orthorhombic Ge₂Sb₄Mo₃O₁₈ (Ama2)
functional: ML-r2SCAN+U
bulk elastic modulus: 73 GPa

hexagonal Tb₂MgNi₆Ga₉ (P6/mmm)
functional: ML-r2SCAN
bulk elastic modulus: 123 GPa